Cu2CdSiSe4 [Pmn21, No. 31], In on the Cd site (InCd) | ML-HSE06 (remark: further charges may be stable) | E(0/−) - E_VBM 1.46 eV
(001)-oriented LuSBr surface [Pmmn, No. 59], from the bulk band edges | ML-r2SCAN+rVV10 | ionisation energy 6.99 eV
Ti2IrO6 [P-31m, No. 162] | ML-HSE06 | estimated VBM–CBM gap 0.34 eV
MgCuO2 [I41/amd], (101) surface, from the bulk band edges | ML-r2SCAN+U | ionisation energy 4.91 eV
F-43m InSb(110) on R-3m B6P(01-12) | ML-r2SCAN+rVV10 with HSE06 band edges | hole barrier from InSb into B6P 1.52 eV
LaNb(PO4)2(TeO4) [P21/m, No. 11] | ML-r2SCAN+rVV10 | shear modulus μ 33.1 GPa
Mg3Sc8HgS16 [P3m1] | ML-r2SCAN+rVV10 | isotopically pure average lattice thermal conductivity at 300 K (r2SCAN, BTE) 3.6 W/(m·K)
a-As0.44Se0.29Sb0.17Ga0.1 | ML-r2SCAN+rVV10 (remark: a learned potential made the glass) | Young's modulus of elasticity 29.0 GPa
Mn2CoPd [P4/mmm, No. 123] | ML-r²SCAN | E_form -0.28 eV/atom
(100)-oriented NiTi4Te8 surface [C2/m, No. 12] | an ML model of the study of adsorption in HSE06 (starting from r2SCAN+rVV10's structures) | HSE06 adsorption energy of H 0.40 eV
MgPdPt2O6 [Cmmm], Li on Mg's site | ML-r2SCAN with HSE06 band edges (remark: further charges may be stable) | E(0/−) - E_VBM 0.15 eV
rock salt-type potassium bromide (001) covered by indium(101) | ML-r2SCAN+rVV10 with HSE06 band edges | Schottky barrier height for electrons 2.29 eV
Si16O31 [P312, No. 149] | ML-r2SCAN+rVV10 | B_0 56 GPa
Nb0.65C0.18P0.17 amorphous alloy | ML-r²SCAN (remark: a learned potential made the glass) | formation energy per atom (E_form) -0.44 eV/atom
C18H18CoN4O6 [P-1, No. 2] | ML-r2SCAN+rVV10 | electron effective mass m* 7.4 m_e
CeTa3AlZnN8 [Pc, No. 7], temperature: 300 | ML-r²SCAN | isotopically pure average lattice thermal conductivity at 300 K (r2SCAN, BTE) 6.0 W/(m·K)